Throughout this document, values are a machine-learned model's estimates of what the named functional would produce, not calculations or measurements. Some random noise has been added.

Estimated HSE06 predicts the neutral binding energy (referenced to the two isolated neutral defects, positive if pairing is favoured) for a pair of adjacent defects in orthorhombic Si2N2O comprising an interstitial Cr atom and Ru at an interstitial site to be about 3.0 eV.
Using estimated HSE06, we find that the stepwise interstitial binding energy for the defect in Si made by adding the Mn_i defect to a vacant site bordered by two Be in substitutional positions (remark: all defects neutral) is 2.20 eV.
Density functional theory with estimated r2SCAN puts the relaxed separation work for the Cu(111)-on-Ti-ended Ti5Si3(10-11) (Mn5Si3 structure) interface carrying 3.3e14 Zr atoms per square centimetre (remark: not checked against measurements) at 2.9 J/m2.
The estimated HSE06 data give the neutral-pair binding energy for Nb at an interstitial site immediately neighbouring the Fe interstitial in MgO (Fm-3m) as 4.84 eV.
The table lists the estimated HSE06 pairing energy (isolated neutral defects minus neutral pair, positive if bound) for germanium with a single Na interstitial sitting right next to the B-on-Ge substitution as 0.9 eV.
Property: work of separation after relaxation; system: the Pt(111)-on-corundum-type Al2O3(0001) interface carrying F at an areal density of 8.9 nm^-2 (remark: not checked against measurements); estimated r2SCAN value: 1.6 J/m2.
For the separation energy per unit area (after relaxation, impurity kept on the side that minimizes the energy) for a layer of Sb(0001) on a substrate of Ta2O5(100) (B-type pentoxide structure) with 13.1 Cl atoms per square nanometre sandwiched between them (remark: this method failed a lab check: a work of adhesion's change between two substrates), the estimated r2SCAN+rVV10 value is about 0.3 J/m².
System: a defect pair in In0.5Ga0.5As, with In and Ga in alternate (001) planes (the real alloy is mostly random) with one Fe atom in an interstitial position next to a single B atom replacing In; functional: estimated HSE06; binding energy (neutral pair relative to its separate neutral parts, positive if bound): 1.80 eV.
Property: attachment energy (one extra neutral interstitial joining a neutral cluster, positive if bound); system: an interstitial O atom held at a monovacancy with two B substituted in its first shell in germanium; estimated HSE06 value: 3.6 eV.
The estimated HSE06 prediction for the pair binding energy of a complex of the P_S substitutional defect and substitutional Li on the Zn site at nearest-neighbour separation in zinc-blende ZnS (remark: all defects neutral) is 0.4 eV.
In the estimated HSE06 description of a single Sb atom replacing Zn next to an interstitial B atom in zinc-blende ZnS, the pair stabilization energy (energy saved by combining two neutral defects into a neutral complex) is 2.3 eV.
Evaluating the neutral-state binding energy for substitutional Br on the Si site with Fe occupying one Ge site as its nearest neighbour in SiGe (F-43m) with estimated HSE06 gives 2.2 eV.
